At the ML-r2SCAN+rVV10 level, a Pb3S4Sn(111) slab (space group P1) (from the bulk band edges) shows a VBM depth below vacuum of 4.55 eV.

At the ML-r2SCAN level, a Pd2Se2Th(0001) slab (space group P-3m1) (from the bulk band edges) shows a VBM depth below vacuum of 5.58 eV.